Machine-learning estimates, not calculations

P4/mbm V3B2(201) on P21/c As2S3(010) / surrogate r2SCAN+rVV10 (remark: this method failed a lab check: work of separation) / work of separation 2.6 J/m²
I4/mmm TiAl3(001) on I-4 ZnAl2Se4(100) / surrogate r2SCAN+rVV10 (remark: this method failed a lab check: work of separation) / work of separation 1.34 J/m²
rock-salt KF(100)/cubic Li3Sb(100) interface / surrogate r2SCAN+rVV10 / work of separation 0.59 J/m²
P63/mmc Ru(0001) on Pm-3m PrMg(111) / surrogate r2SCAN+rVV10 / work of separation 3.58 J/m²
I-42d CuGaTe2(110) on Fm-3m Na2Te(111) / surrogate r2SCAN+rVV10 / work of separation 0.3 J/m²
P63/mmc PtSb(10-11) on P63/mmc PdTe(10-11) / surrogate r2SCAN+rVV10 / work of separation 1.78 J/m²
Fm-3m PtIn2(110) on Fd-3m Si(110) / surrogate r2SCAN+rVV10 (remark: this method failed a lab check: work of separation) / work of separation 2.12 J/m²
bcc Ta(110)/hexagonal SrPd5(10-10) interface / surrogate r2SCAN+rVV10 / work of separation 4.83 J/m²